Machine-learning estimates for real and hypothetical materials.

When a potassium atom occupying a barium lattice site (K_{Ba}) in Ti3ZrBa4SiO14 (C2/c) is calculated with ML-DD-RSH-CAM (remark: further charges may be stable), the (0/-1) defect level above the top of the valence band is 1.61 eV. We ran ML-r²SCAN with HSE06 band edges on a zinc atom occupying a bismuth lattice site (Zn_{Bi}) in Bi6Sc6HfN2O26 (C2) (remark: further charges may be stable) and found that its (0/-1) defect level above the top of the valence band is 0.82 eV. We ran ML-DD-RSH-CAM on a lithium atom occupying a beryllium lattice site (Li_{Be}) in BeSiN2 (Pna21) (remark: further charges may be stable) and found that its (0/-1) defect level above the top of the valence band is 1.47 eV. When a vanadium atom occupying a copper lattice site in ordered CuAlTe0.5S1.5 (C2) is calculated with ML-r²SCAN with HSE06 band edges (remark: further charges may be stable), the (0/-1) defect level above the top of the valence band is 2.13 eV.